Machine-learning estimates, not calculations

ML-estimated r2SCAN+rVV10 predicts that 3C-Ag(110) grown on A15 W(111) has a separation work of 3.29 J m⁻². ML-estimated r2SCAN+rVV10 gives tetragonal BaNb$_4$O$_6$(001) grown on orthorhombic CrB(010) a separation work of 4.14 J m⁻². ML-estimated r2SCAN+rVV10 predicts that the Fe2P-type Pd$_2$Si(10$\bar{1}$1)–Cu(001) interface (remark: this method has passed no lab check, and failed one on pairs that react) has an ideal work of separation (W$_{sep}$) of 2.73 J m⁻². ML-estimated r2SCAN+rVV10 predicts that rhombohedral RbSmO$_2$(0001) grown on zinc-blende BN(110) has a separation work of 0.43 J m⁻². ML-estimated r2SCAN+rVV10 predicts that P213 PdGa(100) on Pm-3m SrMg(100) has a separation work of 2.13 J m⁻². ML-estimated r2SCAN+rVV10 gives the N-ended TaN(10$\bar{1}$2) (tungsten carbide type)–Zr(0001) interface (remark: this method has passed no lab check, and failed one on pairs that react) an ideal work of separation (W$_{sep}$) of 4.4 J m⁻². ML-estimated r2SCAN+rVV10 predicts that I4/mcm CoSn2(100) on Fm-3m Rh(111) has a separation work of 2.82 J m⁻². ML-estimated r2SCAN+rVV10 predicts that trigonal La$_2$O$_3$(0001) grown on orthorhombic Cs$_2$S$_3$(110) has a separation work of 0.35 J m⁻². ML-estimated r2SCAN+rVV10 predicts that tetragonal Pd$_4$S(100) grown on orthorhombic AuSn$_4$(001) has a separation work of 2.63 J m⁻². ML-estimated r2SCAN+rVV10 predicts that tetragonal FePt(001) grown on cubic Fe(100) has a separation work of 4.38 J m⁻². ML-estimated r2SCAN+rVV10 predicts that tetragonal Nb$_5$Se$_4$(110) grown on tetragonal Nb$_3$B$_2$(111) has a separation work of 2.94 J m⁻². ML-estimated r2SCAN+rVV10 predicts that tetragonal Nb$_3$B$_2$(100) grown on cubic YPd$_3$(100) has a separation work of 4.19 J m⁻². ML-estimated r2SCAN+rVV10 predicts that the rock salt-type NbN(110)–Fe(110) interface (remark: this method has passed no lab check, and failed one on pairs that react) has an ideal work of separation (W$_{sep}$) of 4 J m⁻². ML-estimated r2SCAN+rVV10 predicts that cubic ScB$_{12}$(110) grown on rhombohedral ZnPtF$_6$(01$\bar{1}$2) (remark: this method failed a lab check: work of separation) has a separation work of 1.85 J m⁻². ML-estimated r2SCAN+rVV10 gives I-4 Ni3P(101) on P-3m1 Sb2Te(0001) a separation work of 1.54 J m⁻². ML-estimated r2SCAN+rVV10 predicts that cubic Fe(110) grown on hexagonal YGa$_2$(10$\bar{1}$1) has a separation work of 3.2 J m⁻².